Rough figures, taken from calculations and perturbed at random

We ran approximate HSE06 on one N atom in place of a host O atom next to an empty O lattice site in alpha-quartz SiO2 (space group P3221) (remark: N_O–v_O(+2) has rearranged away from the named sites) and found that its binding energy for N_O(0) + v_O(+2) → N_O–v_O(+2) is 1.18 eV.

When a nearest-neighbor pair of tin in place of one carbon atom and germanium on the carbon site in diamond is calculated with approximate HSE06 (remark: Ge_C–Sn_C(+1) may not be converged), the charge-conserving binding energy for Ge_C(0) + Sn_C(0) + h⁺ → Ge_C–Sn_C(+1) is -2.13 eV.

We ran approximate HSE06 on a Ge atom occupying a Si site paired with N replacing a Si atom in c-Si and found that its energy lowering upon pairing, Ge_Si(0) + N_Si(+1) → Ge_Si–N_Si(+1) is -0.27 eV.

When a nearest-neighbor pair of calcium replacing an aluminum atom and carbon substituting for oxygen in alpha-Al2O3 (space group R-3c) is calculated with approximate HSE06 (remark: the host may rearrange around C_O–Ca_Al(+2)), the binding energy (positive if they attract) (C_O(+3) + Ca_Al(-1) → C_O–Ca_Al(+2)) is 2.7 eV.

When a complex of the O vacancy and the Zn_Cu substitutional defect at nearest-neighbour separation in cuprite Cu2O is calculated with approximate HSE06, the pair binding energy (Zn_Cu(0) + v_O(0) → Zn_Cu–v_O(0)) is 0.32 eV.

We ran approximate HSE06 on a vacant Ga site beside Ge substituting for Ga in wurtzite GaN and found that its reaction energy gain for Ge_Ga(+1) + v_Ga(-1) → Ge_Ga–v_Ga(0) is 0.4 eV.

When F occupying one O site directly beside F at a site normally held by O in monoclinic ZrO2 is calculated with approximate HSE06, the charge-conserving binding energy for F_O(+1) + F_O(+1) → F_O–F_O(+2) is -0.19 eV.

We ran approximate HSE06 on a complex of Lu in place of one Hf atom and a W atom occupying a Hf site in baddeleyite-type HfO2 and found that its binding energy (attraction positive) for Lu_Hf(-1) + W_Hf(-1) → Lu_Hf–W_Hf(-2) is 0.14 eV.

When the V_Zr defect immediately neighbouring the O monovacancy in zircon (ZrSiO4) is calculated with approximate HSE06 (remark: the host may rearrange around v_Zr(0)), the binding energy for all-neutral constituents is 5.99 eV.

We ran approximate HSE06 on Sc replacing an Al atom beside Sc in place of one Al atom in wurtzite AlN (space group P63mc) and found that its defect-pair binding energy for Sc_Al(0) + Sc_Al(0) → Sc_Al–Sc_Al(0) is 0.24 eV.

When Cl substituting for S in the first coordination shell of an empty Mo lattice site in molybdenite (MoS2) (space group P63/mmc) is calculated with approximate HSE06, the binding energy for Cl_S(+1) + v_Mo(-1) → Cl_S–v_Mo(0) is 1.52 eV.

When a complex of a gallium atom occupying a magnesium site and a scandium atom occupying a magnesium site in rock-salt MgO is calculated with approximate HSE06, the neutral complex dissociation energy is 1.13 eV.